K2Y2Ge2Se3S3 (space group P-1) by ML-r²SCAN + spin-orbit coupling -> coefficient α of the SOC-induced valence-band spin splitting 0.0000 eV Å
Ge11Br6Cl6F6 (space group P-4b2) by ML-r²SCAN + spin-orbit coupling -> coefficient α of the SOC-induced valence-band spin splitting 0.1010 eV Å
Rb$_3$OCl (space group Pnma, orthorhombic) by ML-r²SCAN + spin-orbit coupling -> coefficient α of the SOC-induced valence-band spin splitting 0.0000 eV Å
KCeTaO5 (space group C2/c) by ML-r²SCAN + spin-orbit coupling -> coefficient α of the SOC-induced valence-band spin splitting 0.0000 eV Å
SiTeF$_2$ (space group Pnna, orthorhombic) by ML-r²SCAN + spin-orbit coupling -> coefficient α of the SOC-induced valence-band spin splitting 0.0000 eV Å
Cs$_2$Be$_2$Si$_3$O$_9$ (space group P$\bar{6}$2m, hexagonal) by ML-r²SCAN + spin-orbit coupling -> coefficient α of the SOC-induced valence-band spin splitting 0.0004 eV Å
Y2AgInSe4 (space group Cmcm) by ML-r²SCAN + spin-orbit coupling -> coefficient α of the SOC-induced valence-band spin splitting 0.0000 eV Å
Ag$_5$H$_{21}$C$_9$S$_3$N$_4$ (space group P4/nmm, tetragonal) by ML-r²SCAN + spin-orbit coupling -> coefficient α of the SOC-induced valence-band spin splitting 0.0000 eV Å
SrAgLaTe3 (space group P1) by ML-r²SCAN + spin-orbit coupling -> coefficient α of the SOC-induced valence-band spin splitting 0.1796 eV Å
Na$_3$HClF (space group P2$_1$/m, monoclinic) by ML-r²SCAN + spin-orbit coupling -> coefficient α of the SOC-induced valence-band spin splitting 0.0000 eV Å
K$_2$HfSe$_3$O$_{12}$ (space group R$\bar{3}$m, rhombohedral) by ML-r²SCAN + spin-orbit coupling -> coefficient α of the SOC-induced valence-band spin splitting 0.0000 eV Å
Lu$_3$Tm$_5$O$_{12}$ (space group Ia$\bar{3}$d, cubic) by ML-r²SCAN + spin-orbit coupling -> coefficient α of the SOC-induced valence-band spin splitting 0.0000 eV Å
K$_2$LiCeHO$_4$ (space group P$\bar{4}$m2, tetragonal) by ML-r²SCAN + spin-orbit coupling -> coefficient α of the SOC-induced valence-band spin splitting 0.0524 eV Å
CsTl2BrF2 (space group P21/m) by ML-r²SCAN + spin-orbit coupling -> coefficient α of the SOC-induced valence-band spin splitting 0.0000 eV Å
Li$_6$BeO$_4$ (space group Pmmn, orthorhombic) by ML-r²SCAN + spin-orbit coupling -> coefficient α of the SOC-induced valence-band spin splitting 0.0000 eV Å
K2Be3ZnBr6Cl4 (space group P3) by ML-r²SCAN + spin-orbit coupling -> coefficient α of the SOC-induced valence-band spin splitting 0.1197 eV Å
RaMgSnO$_4$ (space group Imma, orthorhombic) by ML-r²SCAN + spin-orbit coupling -> coefficient α of the SOC-induced valence-band spin splitting 0.0000 eV Å
Na2ScBiSe4 (space group P2/m) by ML-r²SCAN + spin-orbit coupling -> coefficient α of the SOC-induced valence-band spin splitting 0.0000 eV Å
AgTaWO$_6$ (space group P$\bar{3}$1c, trigonal) by ML-r²SCAN + spin-orbit coupling -> coefficient α of the SOC-induced valence-band spin splitting 0.0000 eV Å
C$_4$H$_8$FN$_3$O (space group P2$_1$/c, monoclinic) by ML-r²SCAN + spin-orbit coupling -> coefficient α of the SOC-induced valence-band spin splitting 0.0000 eV Å
Si$_{14}$H$_{15}$FN$_2$O (space group P$\bar{1}$, triclinic) by ML-r²SCAN + spin-orbit coupling -> coefficient α of the SOC-induced valence-band spin splitting 0.0000 eV Å
Ga$_2$SnS$_4$ (space group Cmcm, orthorhombic) by ML-r²SCAN + spin-orbit coupling -> coefficient α of the SOC-induced valence-band spin splitting 0.0000 eV Å
Sr$_3$TeAs$_4$ (space group Pnma, orthorhombic) by ML-r²SCAN + spin-orbit coupling -> coefficient α of the SOC-induced valence-band spin splitting 0.0000 eV Å
La$_2$SbH$_3$ (space group C2/m, monoclinic) by ML-r²SCAN + spin-orbit coupling -> coefficient α of the SOC-induced valence-band spin splitting 0.0000 eV Å